Properties predicted by machine learning for known or invented materials (not calculations)

Ba2SeS (R-3m, #166) / ML-r²SCAN + SOC / conduction-electron spin splitting: 0.0 meV